Estimated by a model fitted to DFT

3C-SiC, Cl on Si's site next to S on Si's site by estimated HSE06 => binding energy of the complex formed via Cl_Si(0) + S_Si(0) → Cl_Si–S_Si(0) 1.66 eV
monoclinic gallium(III) oxide, In incorporated on the Ga sublattice next to a vanadium interstitial defect by ML-HSE06 (remark: shallow levels aren't counted) => (+2/+1) defect level above the top of the valence band 3.14 eV
alpha-quartz SiO2, 1NN complex of the Ca-on-Si substitution with substitutional Zn on the Si site by ML-predicted HSE06 => binding energy with pair and constituents neutral 2.95 eV
MgO (Fm-3m), single Ag atom replacing Mg directly beside Fe occupying one Mg site by estimated HSE06 => binding energy when E_F lies at mid-gap 0.6 eV